Approximate values from a learned model for known or invented materials (not calculations):

C$_{10}$H$_{12}$AgHf$_3$O$_6$ (space group Amm2, no. 38) was studied in ML-r²SCAN, where its E$_g$ (r2SCAN, no SOC) equals 2.60 eV.
Within ML-r²SCAN, Mg2HgO3 (space group Cc) is found to have an E$_g$ (r2SCAN, no SOC) of 1.29 eV.
Within ML-r²SCAN, B2TiO5 (space group Pbcn) is found to have an E$_g$ (r2SCAN, no SOC) of 3.07 eV.
Within ML-r²SCAN, S20 Sb4 Sc7 Ta1 (space group C2/m, no. 12) is found to have an E$_g$ (r2SCAN, no SOC) of 0.87 eV.
Ra2ZrO4 (space group P21) was studied in ML-r²SCAN, where its E$_g$ (r2SCAN, no SOC) equals 3.82 eV.
Within ML-r²SCAN, the francium cerium oxide Fr$_4$CeO$_4$ (space group P$\bar{1}$, no. 2) is found to have an E$_g$ (r2SCAN, no SOC) of 2.19 eV.
Li1 O6 Rh1 Si2 (space group C2/c, no. 15) was studied in ML-r²SCAN, where its E$_g$ (r2SCAN, no SOC) equals 2.14 eV.
Br3 Ca3 Sb1 (space group Pm$\bar{3}$m, no. 221) was studied in ML-r²SCAN, where its E$_g$ (r2SCAN, no SOC) equals 1.98 eV.